Estimated by a model fitted to DFT

compound; method; remark; interfacial work of separation [J/m²]
Td-WTe₂(001)/spinel ZnAl₂S₄(111) interface; ML-estimated r2SCAN+rVV10; this method failed a lab check: work of separation; 0.67
Fm-3m Al(111) on I4/mcm Co2B(110); ML-estimated r2SCAN+rVV10; -; 4.35
Im-3m Li(110) on Fm-3m Rb2PtCl6(110); ML-estimated r2SCAN+rVV10; this method failed a lab check: work of separation; 1.84
monoclinic Pt₃Si(111̄)/antiperovskite Ti₃AlN(100) interface; ML-estimated r2SCAN+rVV10; -; 4.47
Cmcm Pd3Te2(110) on P-62m TaN(10-10); ML-estimated r2SCAN+rVV10; -; 2.96
P63/mmc Zn(0001) on Pm-3m LaCd(100); ML-estimated r2SCAN+rVV10; -; 2.14
orthorhombic ZrSi(001)/tetragonal Co₂B(110) interface; ML-estimated r2SCAN+rVV10; -; 4.12
α2-Ti₃Al(101̄0)/tetragonal Y₂BiO₂(103) interface; ML-estimated r2SCAN+rVV10; -; 2.4